Within ML-HSE06+SOC, the junction between In0.125Ga0.875As0.25Sb0.75 and In0.3125Al0.25Ga0.4375As, (001) orientation, at the in-plane lattice constant of InP (remark: this method failed a lab check) is found to have a hole barrier from In0.125Ga0.875As0.25Sb0.75 into In0.3125Al0.25Ga0.4375As of 0.76 eV.

Within ML-HSE06+SOC, the junction between InxGa1−xAs (x = 0.8125) and Al0.375Ga0.625As0.75Sb0.25, (001) orientation, at the in-plane lattice constant of InP (remark: this method failed a lab check) is found to have a hole barrier from In0.8125Ga0.1875As into Al0.375Ga0.625As0.75Sb0.25 of -0.04 eV.

the junction between In0.5Ga0.5As0.9375Sb0.0625 and GaP1−xSbx (x = 0.875), (001) orientation, at the in-plane lattice constant of In0.1875Al0.8125As was studied in ML-HSE06+SOC (remark: this method failed a lab check), where its hole barrier from In0.5Ga0.5As0.9375Sb0.0625 into GaP0.125Sb0.875 equals -0.65 eV.

Within ML-HSE06+SOC, the junction between ZnxMg1−xS (x = 0.375) and indium phosphide, (001) orientation, at the in-plane lattice constant of InP (remark: this method failed a lab check) is found to have a hole barrier from Zn0.375Mg0.625S into InP of -1.29 eV.

Within ML-HSE06+SOC, the junction between In0.25Ga0.75As0.1875Sb0.8125 and In0.0625Al0.3125Ga0.625Sb, (001) orientation, at the in-plane lattice constant of GaSb (remark: this method failed a lab check) is found to have a hole barrier from In0.25Ga0.75As0.1875Sb0.8125 into In0.0625Al0.3125Ga0.625Sb of 0.06 eV.

AlAs0.875P0.125/Hg0.5625Cd0.4375S on In0.375Al0.625As(001) was studied in ML-HSE06+SOC (remark: this method failed a lab check), where its hole barrier from AlAs0.875P0.125 into Hg0.5625Cd0.4375S equals 0.47 eV.

Within ML-HSE06+SOC, the junction between AlxGa1−xAs (x = 0.0625) and aluminum phosphide, (001) orientation, at the in-plane lattice constant of GaAs (remark: this method failed a lab check) is found to have a hole barrier from Al0.0625Ga0.9375As into AlP of 0.89 eV.

the junction between HgxZn1−xSe (x = 0.5) and InxAl1−xP (x = 0.25), (001) orientation, at the in-plane lattice constant of GaAs was studied in ML-HSE06+SOC (remark: this method failed a lab check), where its hole barrier from Hg0.5Zn0.5Se into In0.25Al0.75P equals 0.38 eV.

the junction between Si0.6875Ge0.28125Sn0.03125 and silicon, (001) orientation, at the in-plane lattice constant of Ge was studied in ML-HSE06+SOC (remark: this method failed a lab check), where its hole barrier from Si0.6875Ge0.28125Sn0.03125 into Si equals 0.15 eV.

Ge/Al0.625Ga0.375As0.4375P0.5625 on InP(001) was studied in ML-HSE06+SOC (remark: this method failed a lab check), where its hole barrier from Ge into Al0.625Ga0.375As0.4375P0.5625 equals 0.99 eV.

InN/In0.375Ga0.625N on AlN(0001) was studied in ML-HSE06+SOC (remark: this method failed a lab check), where its hole barrier from InN into In0.375Ga0.625N equals 0.39 eV.

the junction between In0.8125Ga0.1875As0.6875P0.3125 and gallium arsenide, (001) orientation, at the in-plane lattice constant of GaAs was studied in ML-HSE06+SOC (remark: this method failed a lab check), where its hole barrier from In0.8125Ga0.1875As0.6875P0.3125 into GaAs equals 0.13 eV.

Within ML-HSE06+SOC, the junction between InxAl1−xAs (x = 0.4375) and InxAl1−xAs (x = 0.5), (001) orientation, at the in-plane lattice constant of In0.125Ga0.875As (remark: this method failed a lab check) is found to have a hole barrier from In0.4375Al0.5625As into In0.5Al0.5As of -0.05 eV.

the junction between InxGa1−xAs (x = 0.125) and In0.375Ga0.625As0.0625P0.9375, (110) orientation, at the in-plane lattice constant of GaAs was studied in ML-HSE06+SOC (remark: this method failed a lab check), where its hole barrier from In0.125Ga0.875As into In0.375Ga0.625As0.0625P0.9375 equals 0.48 eV.

Within ML-HSE06+SOC, the junction between GaP1−xSbx (x = 0.5) and In0.5Al0.4375Ga0.0625As, (001) orientation, at the in-plane lattice constant of GaAs (remark: this method failed a lab check) is found to have a hole barrier from GaP0.5Sb0.5 into In0.5Al0.4375Ga0.0625As of 0.47 eV.

the junction between AlAs1−xSbx (x = 0.125) and Si1−xGex (x = 0.8125), (110) orientation, at the in-plane lattice constant of Ge was studied in ML-HSE06+SOC (remark: this method failed a lab check), where its hole barrier from AlAs0.875Sb0.125 into Si0.1875Ge0.8125 equals -0.82 eV.